TiSnS3 (space group C2)
functional: ML-HSE06
high-frequency dielectric constant ε_∞: 10.7

Ba3YRhO6 (space group R-3c)
functional: ML-r²SCAN
high-frequency dielectric constant ε_∞: 4.67

C2H7GdO8S (space group P-1)
functional: ML-HSE06
high-frequency dielectric constant ε_∞: 2.57

YB2O4Cl (space group P-1)
functional: ML-HSE06
high-frequency dielectric constant ε_∞: 2.97

LuFeO3 (space group Pnma)
functional: ML-r²SCAN
high-frequency dielectric constant ε_∞: 5.73

Ni3Mn2GeO8 (space group R3m)
functional: ML-r²SCAN+U and HSE06
high-frequency dielectric constant ε_∞: 5.23

Fr2K3Ac3Nb8P4O37 (space group P4/mmm)
functional: ML-r²SCAN
electronic part of the relative permittivity at the r²SCAN level: 3.81

YSc2Nb4CuAs8O30 (space group P-1)
functional: ML-r²SCAN
high-frequency dielectric constant ε_∞: 4.48

BaAu2F8 (space group P1)
functional: ML-r²SCAN
high-frequency dielectric constant ε_∞: 2.61

RbAuSe (space group Cmcm)
functional: ML-HSE06
high-frequency dielectric constant ε_∞: 4.37

BaAg2Te2 (space group P-3m1)
functional: ML-r²SCAN
electronic part of the relative permittivity at the r²SCAN level: 7.89

barium aluminum tantalate (Ba2AlTaO6) (space group Fm-3m)
functional: ML-r²SCAN
high-frequency dielectric constant ε_∞: 4.31